Estimates from a network trained on simulations for real and hypothetical materials (not first-principles results):

## C13H10ClN3OS [C2/m, no. 12]
ML-r²SCAN+rVV10 results
electron effective mass: 5.7 m_e

## SrHf(BO3)2 [R-3c, no. 167]
ML-r²SCAN results
electron effective mass: 1.47 m_e

## Ac3PdO6 (actinium palladium oxide) [P-1, no. 2]
ML-r²SCAN results
electron effective mass: 8.2 m_e

## RbAtF2 [R-3m, no. 166]
ML-r²SCAN+rVV10 results
electron effective mass: 0.69 m_e

## Ba3CdHg3Te4Se3 [P21/c, no. 14]
ML-r²SCAN+rVV10 results
electron effective mass: 0.252 m_e

## BaScO3 (barium scandium oxide) [R-3, no. 148]
ML-r²SCAN results
electron effective mass: 2.63 m_e

## Ti4SiGeO12 [P21, no. 4]
ML-r²SCAN results
electron effective mass: 2.75 m_e

## YSc6BiSe12 (yttrium scandium bismuth selenide) [I4/m, no. 87]
ML-r²SCAN+rVV10 results
electron effective mass: 0.86 m_e

## KYSiSe2S [Cmmm, no. 65]
ML-r²SCAN+rVV10 results
electron effective mass: 0.48 m_e

## K3AlP2 (potassium aluminum phosphide) [P-1, no. 2]
ML-r²SCAN+rVV10 results
electron effective mass: 0.29 m_e

## Cr11Si24Te [F222, no. 22]
ML-r²SCAN+rVV10, without spin-orbit coupling, over all directions results
electron effective mass: 1.14 m_e

## K4Mn2PdF12 (potassium manganese palladium fluoride) [I41/amd, no. 141]
ML-r²SCAN+U results
electron effective mass: 3.5 m_e